# Neural-network predictions for materials that may not exist

ML-r2SCAN+rVV10 run on Pb2ScSbO6 (C2/c) finished: shear modulus = 72 GPa
ML-HSE06 + SOC run on Al₀.₈₇₅In₀.₁₂₅As–GaAs heterointerface grown on GaSb(110) (remark: this method failed a lab check) finished: electron barrier from the first layer into the second = -0.8 eV
ML-r²SCAN run on Hf₀.₅₄Y₀.₁₇Al₀.₁₅La₀.₁₄OxNy glass (N/(N+O) = 0.5) (remark: a learned potential made the glass) finished: static dielectric constant = 22
ML-r²SCAN run on Sn (I41/amd), dilute Pt solute finished: heat of solution from its element = -0.5 eV
ML-r2SCAN+rVV10 run on Be2GeSi5As4 (Cm) finished: shear modulus = 62 GPa
ML-r2SCAN+rVV10 run on Ni₂CaCs₃Br₆F₃(1-11) slab (P-1) finished: surface energy = 0.3 J/m2
ML-r2SCAN+rVV10 run on ZnSr₂SbAs(110) slab (Cmc2₁) finished: surface energy = 0.8 J/m2
ML-r2SCANh run on TiGeWO₆ (Cc) finished: electronic permittivity = 5.8
ML-r²SCAN run on film of crystalline CuN on amorphous Al₂O₃, with 4.5 interfacial O atoms per nm² (remark: a learned potential made the glass; this method failed a lab check) finished: effective work function = 5.3 eV
ML-HSE run on CdHg₂S₃ (C2) finished: predicted band gap = 2.1 eV
ML-r2SCAN, quasi-harmonic to first order run on Ni3SnAlGe5 (I41md) finished: mean linear thermal expansion at 300 K by r2SCAN = 14 10⁻⁶/K
ML-r2SCAN+rVV10 with HSE06 band edges run on hexagonal MoS₂(0001)/zinc-blende AlSb(111)B heterostructure finished: valence offset (film less substrate) = -0.8 eV
an ML model of the study of adsorption in HSE06 (starting from r2SCAN's structures) run on Nb₃₅MgN₁₈(101) slab (Cm) finished: adsorption energy of H by HSE06 = -1.2 eV
ML-r2SCAN+rVV10 run on C₁₀H₈N₂O (P-1) finished: formation energy = -0.1 eV/atom
ML-r²SCAN run on CsTi6Co8Os8Al8As2 (P4/mmm) finished: predicted band gap = 0.0 eV
ML-GGA-PBEsol run on ZrY₁₄La (P4/mmm) finished: phonon-limited resistivity at 300 K = 129 μΩ cm